La2Rh5B4 (space group Fmmm), (001) surface; ML-r2SCAN; work function: 3.1 eV